Machine-learning estimates, not calculations

Task: estimate the surrogate r²SCAN+rVV10 result for α-V3S(110) deposited on monoclinic lanthanum oxyorthosilicate (010) (remark: this method failed a lab check: work of separation).
Answer: W_sep 1.46 J/m²

Task: estimate the surrogate r²SCAN+rVV10 result for rhombohedral Bi4Se3(0001) deposited on tetragonal tin monoxide (001) (remark: this method failed a lab check: work of separation).
Answer: W_sep 0.33 J/m²

Task: estimate the surrogate r²SCAN+rVV10 result for CuPd(110) on Ta-ended Ta2B(001) (CuAl2 structure) (remark: this method has passed no lab check, and failed one on pairs that react).
Answer: W_sep 4.68 J/m²

Q: What does surrogate r²SCAN+rVV10 give for CsCl-type TbMg(110) deposited on face-centered cubic platinum(110)?
A: The W_sep is 5.04 J/m².

Q: What does surrogate r²SCAN+rVV10 give for Pm-3m TbZn(110) on Pcca BiGaO3(001) (remark: this method failed a lab check: work of separation)?
A: The W_sep is 2.32 J/m².

Q: What does surrogate r²SCAN+rVV10 give for Fd-3m YRh2(111) on Fm-3m Ac(111)?
A: The W_sep is 2.69 J/m².

Q: What does surrogate r²SCAN+rVV10 give for tetragonal Sr4As2O(001) deposited on silica(001) [I-42d]?
A: The W_sep is 2.74 J/m².

Task: estimate the surrogate r²SCAN+rVV10 result for tetragonal molybdenum disilicide (001) deposited on body-centered cubic tungsten(111).
Answer: W_sep 4.65 J/m²

Q: What does surrogate r²SCAN+rVV10 give for cubic LaZn(110) deposited on tetragonal AlInAs2(100) [zincblende (110)] (remark: this method failed a lab check: work of separation)?
A: The W_sep is 1.75 J/m².

Q: What does surrogate r²SCAN+rVV10 give for body-centered tetragonal protactinium(110) deposited on orthorhombic SrSn(001)?
A: The W_sep is 1.78 J/m².

Q: What does surrogate r²SCAN+rVV10 give for cubic cobalt aluminide (111) deposited on D0a Cu3Al(021)?
A: The W_sep is 3.76 J/m².

Q: What does surrogate r²SCAN+rVV10 give for MgCu2-type YPt2(111) deposited on cubic praseodymium dihydride (111)?
A: The W_sep is 2.47 J/m².

Q: What does surrogate r²SCAN+rVV10 give for the SrO-terminated cubic perovskite-structured strontium titanate (001)–zinc(0001) interface (remark: this method failed a lab check: a work of adhesion's change between two substrates)?
A: The W_sep is 0.66 J/m².

Q: What does surrogate r²SCAN+rVV10 give for B1 holmium monosulfide (100) deposited on trigonal tantalum hemicarbide (0001)?
A: The W_sep is 2.36 J/m².

Task: estimate the surrogate r²SCAN+rVV10 result for cubic yttrium nitride (100) deposited on monoclinic yttrium niobate (010).
Answer: W_sep 0.66 J/m²

Q: What does surrogate r²SCAN+rVV10 give for hexagonal niobium diselenide (0001) deposited on columbite-type calcium metaniobate (100) (remark: this method failed a lab check: work of separation)?
A: The W_sep is 0.54 J/m².

Task: estimate the surrogate r²SCAN+rVV10 result for hafnium oxide (010) [Pbca] deposited on rhombohedral Bi2Te2Se(0001).
Answer: W_sep 0.38 J/m²

Q: What does surrogate r²SCAN+rVV10 give for hexagonal tungsten carbide (11-20) deposited on rhombohedral sodium nitrate (0001) (remark: this method failed a lab check: work of separation)?
A: The W_sep is 2.98 J/m².

Q: What does surrogate r²SCAN+rVV10 give for Pnma Ca2Si(100) on R-3m RbNdSe2(10-14)?
A: The W_sep is 0.87 J/m².

Task: estimate the surrogate r²SCAN+rVV10 result for Fm-3m ScSe(100) on P-6m2 MoC(10-11).
Answer: W_sep 2.7 J/m²

Task: estimate the surrogate r²SCAN+rVV10 result for the β-NaFeO2-structured magnesium silicon nitride (100)–thallium(0001) interface (remark: this method failed its lab check).
Answer: W_sep 0.91 J/m²

Q: What does surrogate r²SCAN+rVV10 give for the MnP-structured nickel monosilicide (111)–hafnium(0001) interface (remark: this method has passed no lab check, and failed one on pairs that react)?
A: The W_sep is 4.32 J/m².

Q: What does surrogate r²SCAN+rVV10 give for hexagonal titanium(10-10) deposited on orthorhombic diniobium carbide (100)?
A: The W_sep is 4.74 J/m².

Task: estimate the surrogate r²SCAN+rVV10 result for orthorhombic Ru5Si3(110) deposited on orthorhombic vanadium monoboride (001).
Answer: W_sep 5.61 J/m²